A fitted model's guesses for real and hypothetical materials (not simulated directly)

When cesium lutetium manganese telluride (CsLuMnTe3) (space group No. 63) is calculated with ML-r2SCAN+rVV10, the predicted least direct gap is 1.70 eV.
We ran ML-r2SCAN+U on sodium manganese oxide (NaMn3O6) (space group No. 2) and found that its predicted least direct gap is 1.31 eV.
When gallium tantalum nitride (GaTa3N6) (space group No. 5) is calculated with ML-r²SCAN, the predicted least direct gap is 1.69 eV.
When calcium hafnium bromide (CaHfBr6) (space group No. 162) is calculated with ML-r2SCAN+rVV10, the predicted least direct gap is 3.33 eV.